RbAl₂VO₆ (R3), evaluated at temperature T = 300 K by ML-r²SCAN+U => lattice thermal conductivity at a crystallite size of 100 nm 3.57 W/(m·K)
lead (001) on Mo-ended trimolybdenum silicide (110) by ML-r²SCAN+rVV10 (remark: this method failed a lab check) => Young–Dupré contact angle 0 degrees
NaScHf₂Se₆ (P-31m) by ML-hybrid DFT (HSE06) => estimated direct gap Eg^dir 2.50 eV
NiHfIO₆ (P4₂nm) by ML-r²SCAN+U => θCW -19 K